Formula & Functional & Remark & Interfacial cleavage energy [J m⁻²] \\
\hline
Co(0001) on top of delafossite-structured PdCoO2(01−12) & ML-r2SCAN+rVV10 & this method failed a lab check & 2.58 \\
Sb(0001) on LaInO3(001) (orthorhombic perovskite structure) & ML-r2SCAN+rVV10 & this method failed a lab check & 0.50 \\
CuPd(110) on top of WSi-terminated W5Si3-structured W5Si3(110) & ML-r2SCAN+rVV10 & this method failed a lab check & 4.30 \\
Ag(001) on top of rhenium diboride-structured ReB2(10−10) & ML-r2SCAN+rVV10 & this method failed a lab check & 2.72 \\
Ni(001) on top of bismite-structured Bi2O3(−101) & ML-r2SCAN+rVV10 & this method failed a lab check & 1.38 \\
Os(0001) on top of Sr-terminated orthorhombic perovskite-structured SrZrO3(101) & ML-r2SCAN+rVV10 & this method failed a lab check & 0.98 \\
TiAl(101) on CaSnO3(001) (orthorhombic perovskite structure) & ML-r2SCAN+rVV10 & this method failed a lab check & 3.46 \\
Cr(110) on SnO(001) (litharge structure) & ML-r2SCAN+rVV10 & this method failed a lab check & 1.60 \\
Mg(0001) on Pd2Si(11−21) (Fe2P structure) & ML-r2SCAN+rVV10 & this method failed a lab check & 2.27 \\
Ag(111) on top of M′-fergusonite-structured YTaO4(010) & ML-r2SCAN+rVV10 & this method failed a lab check & 0.52 \\
CuZn(110) on Ti2N(111) (anti-rutile structure) & ML-r2SCAN+rVV10 & this method failed a lab check & 2.53 \\
Pt(111) on NaTaO3(001) (orthorhombic perovskite structure) & ML-r2SCAN+rVV10 & this method failed a lab check & 0.97 \\